compound & space group & case & method & result \\
\hline
hexagonal ordered Sc1.5Ga0.5N & P63/mmc, no. 194 & - & ML-r2SCANh & magnetic moment 0.000 μB per atom \\
monoclinic Lu3FeBi2O9 & Cc, no. 9 & absolute temperature 300 K & ML-r²SCAN & median mean free path of heat carriers 31.6 nm \\